A fitted model's guesses for possibly hypothetical materials (not simulated directly).

According to ML-r2SCAN meta-GGA, Rh at infinite dilution in rhenium (P6$_{3}$/mmc) has an enthalpy of dissolution of the solute from its elemental form of -0.5 eV.